Values estimated by a neural network for known or invented materials (not simulated directly)

Within ML-r²SCAN, V₅Mo₄Ni in P4/mmm, #123 is found to have an imaginary relative permittivity (2nk) at 633 nm of 27.9.
CaIr4Zn8 in I4/mmm was studied in ML-r²SCAN, where its imaginary relative permittivity (2nk) at 633 nm equals 7.9.
Within ML-r²SCAN, TbCoIn in P6̄2m, #189 is found to have an imaginary relative permittivity (2nk) at 633 nm of 20.8.
La₂Mn₂Ga₃ in P1̄, #2 was studied in ML-r²SCAN, where its imaginary relative permittivity (2nk) at 633 nm equals 22.6.
LaN₂ in Cmcm, #63 was studied in ML-r²SCAN+rVV10, where its imaginary relative permittivity (2nk) at 633 nm equals 2.5.
Within ML-r²SCAN, RhZn₃Ga₂ in Ibam, #72 is found to have an imaginary relative permittivity (2nk) at 633 nm of 19.2.
YAgTi2 in Cmcm was studied in ML-r²SCAN, where its imaginary relative permittivity (2nk) at 633 nm equals 21.8.
Mg₂Al₅FeGe₄Rh₁₀ in R3m, #160 was studied in ML-r²SCAN, where its imaginary relative permittivity (2nk) at 633 nm equals 18.5.